# Surrogate-model predictions

Calculations on Zn6PtIrBa2 in Fm-3m with ML-r²SCAN yield a predicted E_gap of 0.00 eV.
With ML-r²SCAN, we obtain for the Pd3NaP (111) surface in Pm-3m a work function of 4.15 eV.
With ML-r²SCAN, we obtain for RaAl2H8 in Pbcn an electronic dielectric constant of 3.25.
Calculations on single-layer PbI2 on an In(001) electrode with ML-r2SCAN+rVV10 with HSE06 band edges (remark: this method failed a lab check) yield a Schottky barrier Φn of -0.20 eV.
With ML-r²SCAN, we obtain for the Al4BaO7 (31-1) surface in C2/c a VBM depth below vacuum of 6.11 eV.
With ML-r2SCAN+rVV10, we obtain for single-layer MoS2 on a W(111) electrode an unrelaxed W_sep of 2.20 J/m².
Calculations on Sc2InO3N in C2/m with ML-HSE06 yield a formation energy per atom of -2.50 eV atom⁻¹.
With ML-r²SCAN, we obtain for Al12La5 in Pmmm a bulk modulus K of 65 GPa.
Calculations on the Os(0001)/Ge2Sb2Te5(0001) interface with ML-r2SCAN+rVV10 (remark: this method failed a lab check) yield an ideal work of separation of 1.72 J/m².
Calculations on a Ti2Ga3/GaN(10-10) Schottky contact with ML-r2SCAN with HSE06 band edges (remark: this method failed a lab check) yield a Schottky barrier Φn of 0.65 eV.
With ML-r2SCAN+rVV10, we obtain for CsCuAg3BiS4 in R-3m a mh* of 1.04 m₀.
Calculations on a neutral O vacancy defect (VO) in AlPO4 (aluminium phosphate) in Imma (O-rich) with ML-r²SCAN yield an E_f of 4.66 eV.
Calculations on Ge2TeS6 in P2_1/c with ML-r2SCAN+rVV10 (remark: without LO-TO splitting) yield a top zone-centre optical mode of 431 1/cm.
With ML-PBEsol, we obtain for V3Zr2MgGe2C in P4/mbm a predicted E_gap of 0.00 eV.
With ML-r2SCAN+U, we obtain for a neutral S vacancy defect (VS) in Ni2GeS4 in Fd-3m (S-rich) an E_f of 1.86 eV.
Calculations on IrPr6O12 in R-3 with ML-r2SCANh (remark: without LO-TO splitting) yield a top zone-centre optical mode of 688 1/cm.
Calculations on Pt3Hf in contact with a-SiO2 with ML-r²SCAN (remark: a learned potential made the glass) yield a rigid work of separation of 0.71 J/m².
With ML-r²SCAN, we obtain for Sn4Pt3RhBa2 in P-4m2 a formation energy per atom of -0.80 eV atom⁻¹.
With ML-r²SCAN, we obtain for GdGe17Si6O47F in P1 a bulk modulus K of 33.6 GPa.
Calculations on Cu3Te4Se2 in C2/m with ML-r2SCAN+rVV10, quasi-harmonic to first order yield a r2SCAN-calculated average linear thermal expansivity at room temperature of 17.2 10⁻⁶/K.
With ML-r2SCAN with HSE06 band edges, we obtain for W on Ta's site in Li4Ta3NbO12 in R3 (remark: further charges may be stable) a (+/0) defect level above the top of the valence band of 4.20 eV.
Calculations on Al0.1875Ga0.8125Sb/GaAs on GaSb(001) with ML-HSE06+SOC (remark: this method failed a lab check) yield a valence band lineup (Al0.1875Ga0.8125Sb measured from GaAs) of 0.15 eV.
With ML-r2SCAN+rVV10, we obtain for amorphous Se0.7Te0.19Ge0.11 (remark: a learned potential made the glass) a mass density ρm of 4.57 g/cm3.
With ML-r²SCAN, we obtain for a neutral Sr vacancy defect (VSr) in InCo2Sr in Ibam (Sr-rich) an E_f of 2.11 eV.